Calculated results with some random noise added

wurtzite ZnO, diffusing Be interstitials with charge +2 by approximate HSE06 -> migration enthalpy (within the (0 0 1) plane) 0.62 eV
Sc2O3, diffusing Mo interstitials in charge state +2, bixbyite, unpaired electrons: 2 by approximate r2SCAN -> migration energy (in all three dimensions) 1.79 eV
CdTe, +1 state of diffusing Mo interstitials, zinc-blende, unpaired electrons: 5 by approximate r2SCAN -> diffusion barrier (in all three dimensions) 0.17 eV
SnO2 (P42/mnm), N migration by the interstitial mechanism, rutile, charge +1, unpaired electrons: 2 by approximate r2SCAN (remark: If the spin changes on the way, to 0 unpaired electrons, the barrier in r2SCAN could be as low as 1.06 eV; If the spin changes on the way, to 0 unpaired electrons, the barrier in HSE06 could be as low as 1.03 eV) -> hopping barrier for long-range diffusion (along [1 -1 0]) 1.49 eV
monoclinic ZrO2, O-site Cl with an adjacent O vacancy in the +1 charge state by approximate r2SCAN (remark: At the highest saddle the closed shell isn't the lowest electronic state) -> migration barrier (within the (1 0 0) plane) 2.98 eV